Surrogate-model predictions

We ran ML-predicted r²SCAN+rVV10 on β-Co(111) covered by ZrMo<sub>2</sub>(111) and found that its work of separation is 4.71 J/m². When AlTi<sub>4</sub>N<sub>3</sub>(0001) covered by YSi(010) is calculated with ML-predicted r²SCAN+rVV10, the work of separation is 2.61 J/m².